Machine-learning estimates, not calculations

With estimated HSE06, we obtain for substitutional Li on the Al site complexed with N in an interstitial position (Li_Al–N_i) in alpha-Al2O3 a binding energy (positive if they attract) (Li_Al(-1) + N_i(+2) → Li_Al–N_i(+1)) of 2.8 eV.